Estimates for ideal, clean interfaces

{"compound": "Cd (0001)/KCl (001) interface", "method": "surrogate r2SCAN+rVV10", "remark": "this method failed a lab check: a work of adhesion's change between two substrates", "work of separation [J/m²]": 0.3}
{"compound": "hexagonal Ru (10-11) deposited on cubic Cu3Au (111)", "method": "surrogate r2SCAN+rVV10", "work of separation [J/m²]": 3.8}
{"compound": "Ta (110)/MoO2 (010) interface", "method": "surrogate r2SCAN+rVV10", "remark": "this method has passed no lab check, and failed one on pairs that react", "work of separation [J/m²]": 3.9}
{"compound": "I4/mmm In(101) on P6/mmm LaCu2(0001)", "method": "surrogate r2SCAN+rVV10", "work of separation [J/m²]": 2.1}
{"compound": "cubic ScSe (100) deposited on tetragonal Pb2ZrTiO6 (110) [perovskite (100)]", "method": "surrogate r2SCAN+rVV10", "remark": "this method failed a lab check: work of separation", "work of separation [J/m²]": 0.9}
{"compound": "face-centered cubic Pt (111) deposited on stannite-type Cu2CdSnTe4 (101)", "method": "surrogate r2SCAN+rVV10", "remark": "this method failed a lab check: work of separation", "work of separation [J/m²]": 2.3}
{"compound": "β-Co (111) deposited on tetragonal BaTe2 (101)", "method": "surrogate r2SCAN+rVV10", "remark": "this method failed a lab check: work of separation", "work of separation [J/m²]": 1.8}
{"compound": "P63/mmc Re(0001) on Pm-3m NdHg(100)", "method": "surrogate r2SCAN+rVV10", "work of separation [J/m²]": 3.2}